Estimates from a network trained on simulations for possibly hypothetical materials (not simulated directly):

At the ML-r²SCAN level, (Rb,Zr)Ox-inserted amorphous SiO2/HfO2 (inserted cations: 50% Rb, 50% Zr) (remark: a learned potential made the glass; this method failed a lab check; the HfO2 is largely crystalline) shows a ΔVth of -1.154 V.
According to an ML model of the study of adsorption in HSE06 (starting from r2SCAN's structures), AgSr2Zn2 (001) in #12 has a ΔE_H* (HSE06) of -0.37 eV.
According to ML-r2SCAN+rVV10, ordered Sn0.5Si0.5Se2 in #1 has an effective mass of electrons of 0.55 mₑ.
According to ML-HSE, the carbon self-interstitial in CGa2O4 in #227 (remark: further charges may be stable) has a donor level (+1/0) above Ev of 2.74 eV.